| formula | space group | system | method | formation energy [eV] |
|---|---|---|---|---|
| ordered BaCu2Sn0.75Ge0.25S4 | P21 | neutral sulfur vacancy defect (Vac_S), S-rich limit | ML-r2SCAN+rVV10 | 1.5 |
| CrTiN | P4/nmm | neutral nitrogen vacancy defect (Vac_N), N-rich limit | ML-DFT-r2SCAN | 3.4 |
| Mn6Fe9Co10Si15 | I-42d | neutral cobalt vacancy defect (Vac_Co), Co-rich limit | ML-DFT-r2SCAN | 0.5 |
| neodymium indate | P63cm | neutral oxygen vacancy defect (Vac_O), O-rich limit | ML-DFT-r2SCAN | 4.2 |
| ordered Ba0.5Ca0.5PdZn | P-3m1 | neutral zinc vacancy defect (Vac_Zn), Zn-rich limit | ML-DFT-r2SCAN | 1.0 |
| La12Mo11O36 | P1 | neutral oxygen vacancy defect (Vac_O), O-rich limit | ML-r2SCAN+U | 5.0 |
| MgRh2As | Fm-3m | neutral arsenic vacancy defect (Vac_As), As-rich limit | ML-r2SCAN+rVV10 | 0.4 |
| FeNi5Si | P4/mmm | neutral Si vacancy, Si-rich | ML-DFT-r2SCAN | 3.5 |
| Ca2ZnAs2 | Ibam | neutral zinc vacancy defect (Vac_Zn), Zn-rich limit | ML-r2SCAN+rVV10 | 1.5 |
| NdFeO3 | Pnma | neutral O vacancy, O-rich | ML-r2SCANh | 5.0 |
| Co8P7CrS16 | P-1 | neutral sulfur vacancy defect (Vac_S), S-rich limit | ML-DFT-r2SCAN | 2.4 |
| ordered Mg7.5Hg0.5Ga3Au | I4/mcm | neutral mercury vacancy defect (Vac_Hg), Hg-rich limit | ML-DFT-r2SCAN | 1.3 |
| BaLaMg2O5 | P4/mmm | neutral magnesium vacancy defect (Vac_Mg), Mg-rich limit | ML-r2SCAN+U | 7.1 |
| HfMo2O8 | P-3m1 | neutral O vacancy, O-rich | ML-r2SCAN+rVV10 | 4.7 |
| Ag2GeTeSe2 | Cmc21 | neutral silver vacancy defect (Vac_Ag), Ag-rich limit | ML-r2SCAN+rVV10 | 0.4 |
| Ta3B | Pm-3n | neutral tantalum vacancy defect (Vac_Ta), Ta-rich limit | ML-DFT-r2SCAN | 3.2 |
| Rb2Ba9SnSb4Te6 | P-1 | neutral rubidium vacancy defect (Vac_Rb), Rb-rich limit | ML-DFT-r2SCAN | 2.2 |
| Sr2Au3In | Fmmm | neutral strontium vacancy defect (Vac_Sr), Sr-rich limit | ML-DFT-r2SCAN | 3.0 |
| Cr8Zr2Ir | C2/m | neutral iridium vacancy defect (Vac_Ir), Ir-rich limit | ML-DFT-r2SCAN | 3.7 |
| AgAlTeSe | Cc | neutral Ag vacancy, Ag-rich | ML-r2SCAN+rVV10 | 0.6 |
| HfRhSc | P-62m | neutral rhodium vacancy defect (Vac_Rh), Rh-rich limit | ML-DFT-r2SCAN | 2.9 |
| Cu4TeSe3 | P3m1 | neutral Se vacancy, Se-rich | ML-DFT-r2SCAN | 1.1 |
| TlYS2 | R-3m | neutral sulfur vacancy defect (Vac_S), S-rich limit | ML-DFT-r2SCAN | 4.4 |
| TaW4Si9P | P-31m | neutral tantalum vacancy defect (Vac_Ta), Ta-rich limit | ML-DFT-r2SCAN | 2.7 |
| C9H15NO | P21 | neutral carbon vacancy defect (Vac_C), C-rich limit | ML-DFT-r2SCAN | 0.3 |
| CuMg2BSe4 | I-4 | neutral copper vacancy defect (Vac_Cu), Cu-rich limit | ML-DFT-r2SCAN | 0.4 |
| GdVO3 | Pnma | neutral oxygen vacancy defect (Va_O), O-rich limit | ML-r2SCAN+U | 6.4 |
| WSeO6 | R-3 | neutral oxygen vacancy defect (Vac_O), O-rich limit | ML-DFT-r2SCAN | 1.4 |
| Zr2Ni2In | Cmmm | neutral In vacancy, In-rich | ML-DFT-r2SCAN | 2.7 |
| Al3AsTe3 | R3m | neutral aluminum vacancy defect (Vac_Al), Al-rich limit | ML-r2SCAN+rVV10 | 2.5 |
| Ag2AlBS4 | I-4 | neutral silver vacancy defect (Vac_Ag), Ag-rich limit | ML-r2SCAN+rVV10 | 0.8 |
| Hf18Ti19V17 | R3m | neutral titanium vacancy defect (Va_Ti), Ti-rich limit | ML-DFT-r2SCAN | 1.3 |